# A fitted model's guesses for materials that may not exist (not first-principles results)

When a GaSb0.5As0.5/Ga0.3125Al0.6875As heterostructure grown on In0.8125Al0.1875P(001) is calculated with ML-HSE06 + spin-orbit coupling (remark: this method failed a lab check), the conduction band offset of Al0.6875Ga0.3125As with respect to GaAs0.5Sb0.5 is 0.16 eV.
When a ScGa2 contact on CdS(0001) is calculated with ML-r2SCAN with HSE06 band edges (remark: this method failed a lab check), the Φ_Bn is -0.36 eV.
We ran ML-r²SCAN on a neutral Fe monovacancy in hexagonal Fe5In3 (P6_3/mcm) (under iron-rich conditions) and found that its defect formation energy is 0.45 eV.
We ran ML-r2SCAN+rVV10 on rhombohedral NbCdAgHCl9 (R-3) and found that its m_h* is 3.6 m_e.
When monoclinic C7H4Ag3O5P (P2_1/c) is calculated with ML-r2SCAN+rVV10, the m_h* is 2.84 m_e.
We ran ML-r2SCAN with HSE06 band edges on Bi-site W in orthorhombic Bi2TeSeO (Ibam) (remark: further charges may be stable) and found that its (+1/0) donor level above the valence band is 0.73 eV.
We ran ML-r²SCAN on tetragonal CrW4 (P-42m) and found that its α_V/3 at 300 K is 4.8 ppm/K.
When orthorhombic Ti3Mn2V2Fe3 (Amm2) is calculated with ML-GGA-PBEsol, the room-temperature resistivity is 36.6 uOhm cm.
We ran ML-r2SCAN+rVV10 on TaNb2Te2 in bilayer form (remark: this method failed a lab check) and found that its work of separation W_sep is 0.409 J m-2.
When Mg-site Cr in monoclinic Mg2CdSe3 (Cc) is calculated with ML-r2SCAN+rVV10 with HSE06 band edges (remark: further charges may be stable), the (0/-1) acceptor level above the valence band is 2.59 eV.
When Ag2As3P3H10C8 (P-1) is calculated with ML-r2SCAN+rVV10, the m_h* is 1.24 m_e.
When Ag(001) deposited on BaWO4(001) (scheelite structure) is calculated with ML-r2SCAN+rVV10 with HSE06 band edges, the Φ_Bn is 1.94 eV.
When the Al3Cu/a-ZrO2 interface is calculated with ML-r²SCAN (remark: a learned potential made the glass), the work of separation with slabs frozen at the interface geometry is 1.96 J m-2.
We ran ML-r2SCAN+rVV10 with HSE06 band edges on an interstitial H atom in orthorhombic Cs3VTe4 (Pnma) (at the chemical potential limit most favorable to the defect) (remark: further charges may be stable) and found that its formation energy ΔE_f with the Fermi level at the center of the bandgap is 1.42 eV.
We ran ML-r2SCAN+rVV10 with HSE06 band edges on P6/mmm BaAg5(10-10) on Pmc21 ScAlN2(010) [wurtzite (10-10)] (remark: this method failed a lab check) and found that its Φ_Bn is 2.41 eV.
We ran ML-HSE06 on the (100) surface of Sr4CeZrAg4S10 (C2/c) (from the bulk band edges) and found that its ionization potential is 5.09 eV.
When orthorhombic Ta12Sn3As (Pmmm) is calculated with ML-r²SCAN, the bulk modulus B is 197 GPa.
We ran ML-r²SCAN on Te and Ra on each other's sites in RaMo2TeO9 (P21) (charge: 0) and found that its antisite pair formation energy (nearby sites) is 2.84 eV.
We ran ML-r²SCAN on a neutral S monovacancy in cubic PdPS (P2_13) (under sulfur-rich conditions) and found that its defect formation energy is 1.57 eV.
We ran ML-r2SCAN+rVV10 with HSE06 band edges on Sb-site Te in triclinic SrSb2F12 (P-1) (remark: further charges may be stable) and found that its (+1/0) donor level above the valence band is 4.47 eV.
We ran ML-r²SCAN on trigonal In11S16 (P3_1) and found that its estimated band gap is 0.07 eV.
We ran ML-r2SCAN+rVV10 on La6Mg10Ir5Ru3 (R-3m) and found that its estimated band gap is 0.00 eV.
We ran ML-r2SCAN+rVV10 on the 1L MoSSe (Se side down)/ZrSiTe interface and found that its unrelaxed interfacial cleavage energy is 0.29 J m-2.
We ran ML-r2SCAN+rVV10 on the 1L WS2/IrTe2 interface and found that its unrelaxed interfacial cleavage energy is 0.30 J m-2.
When monoclinic C2H4K2N8O2 (P2_1/c) is calculated with ML-r2SCAN+rVV10, the m_h* is 11.1 m_e.
When AlAs0.9375Sb0.0625/Al0.875Ga0.125As on GaAs(001) is calculated with ML-HSE06 + spin-orbit coupling (remark: this method failed a lab check), the conduction band offset of Al0.875Ga0.125As with respect to AlAs0.9375Sb0.0625 is 0.09 eV.
When triclinic SiPbSI2O10 (P-1) is calculated with ML-r2SCAN+rVV10 (remark: without LO-TO splitting), the highest phonon wavenumber at q = 0 (without LO–TO splitting) is 1104 cm⁻¹.
When Cu3Ge(001) (Pmmn) on a Bi2Te2S(0001) (R-3m) substrate is calculated with ML-r2SCAN+rVV10 with HSE06 band edges (remark: this method failed a lab check), the Φ_Bn is -0.74 eV.
When a Rb monovacancy in monoclinic RbSn2(AsO4)3 (Pc) is calculated with ML-HSE06 (remark: further charges may be stable), the (0/-1) acceptor level above the valence band is 0.77 eV.
We ran ML-r2SCAN+rVV10 on the 1L InSe/Ag(110) interface and found that its unrelaxed interfacial cleavage energy is 0.62 J m-2.
We ran ML-r2SCAN+rVV10 with HSE06 band edges on O vacancy in Ra5P2O2 (Ima2) (remark: further charges may be stable) and found that its (+1/0) donor level above the valence band is 1.40 eV.
We ran ML-r²SCAN on trigonal MnSi2B2O8 (P321) (remark: without LO-TO splitting) and found that its highest phonon wavenumber at q = 0 (without LO–TO splitting) is 1246 cm⁻¹.